Surrogate-model predictions for materials that may not exist (not calculations):

1L arsenene supported on Au(110) by ML-r2SCAN+rVV10 with HSE06 band edges (remark: this method failed a lab check) → electron barrier 0.6 eV